Estimated by a model fitted to DFT

Cmcm CrB(010) on Cmc21 BaZnF4(110); ML-r2SCAN+rVV10 (remark: this method failed a lab check: work of separation); work of separation: 1.34 J/m²
film of tetragonal Ir3Si(001) on rhombohedral Bi2Te2S(0001); ML-r2SCAN+rVV10 (remark: this method failed a lab check: work of separation); work of separation: 1.42 J/m²
Fd-3m Fe3O4(110) on Im-3m Na(110); ML-r2SCAN+rVV10; work of separation: 1.5 J/m²
film of tetragonal Hf2Ge(101) on hexagonal LaGa2(10-12); ML-r2SCAN+rVV10; work of separation: 2.18 J/m²
film of cubic TbHg(111) on orthorhombic ZrSi2(001); ML-r2SCAN+rVV10; work of separation: 2.44 J/m²
film of cubic TaIr3(100) on rhombohedral BiFeO3(11-20); ML-r2SCAN+rVV10 (remark: this method failed a lab check: work of separation); work of separation: 3.24 J/m²
Fm-3m Al(110) on P6/mmm HfB2(10-11); ML-r2SCAN+rVV10; work of separation: 2.6 J/m²
film of monoclinic TaSe3(001) on hexagonal TiSe(10-10); ML-r2SCAN+rVV10; work of separation: 0.86 J/m²